These calculated values have been blurred a little, so none is exact.

The table lists the approximate r2SCAN+rVV10 with HSE06 band edges valence offset (film less substrate) for the Pmn21 Cu2MgSiSe4 (110)/Pmc21 AlInN2 (010) [wurtzite (10-10)] heterojunction as about 0.64 eV.
With exchange and correlation described by approximate HSE06, the migration barrier (in all three dimensions) for diffusion of interstitial indium in aluminum(III) oxide (R-3c, #167, corundum, q=+3) is about 2.78 eV.
According to approximate HSE06 with spin–orbit coupling, the shift of the electron barrier for Sn for Si in plane 3 (site 4, with 4 Si as neighbours) at a contact of amorphous Ti0.50Si0.50 on Si, sample 14 equals 0.04 eV.
Approximate r²SCAN segregation energy per defect for a Σ13(134) W grain boundary with S substituted at the loose site and P at the tight site: about -2.26 eV.
We report the approximate r2SCAN+rVV10 with HSE06 band edges electron barrier from the lower sheet into the upper for SnSe2/HfS2 bilayer as 0.46 eV.
System: the Fm-3m CaF2 (110)/P21/c LaTaO4 (100) heterojunction; functional: approximate r2SCAN+rVV10 with HSE06 band edges; conduction offset (film less substrate): 1.93 eV.
Turning to the I4/mcm SrS2 (001)/P63/mmc MnTe (10-10) heterojunction, the approximate r2SCAN+rVV10 with HSE06 band edges valence offset (film less substrate) amounts to -0.91 eV.
The approximate r²SCAN result for the segregation energy (from the interior of Si) of C_Ge or C_Si at the Si0.5Ge0.5/Si(110) interface (0.6 x 10^14 cm^-2) (remark: the alloy is an ordered stand-in) is -0.06 eV.
Approximate HSE06 binding energy (positive if they attract) (between neutral defects) for a defect pair of interstitial hydrogen and interstitial hydrogen in anatase titanium(IV) oxide: -0.36 eV.
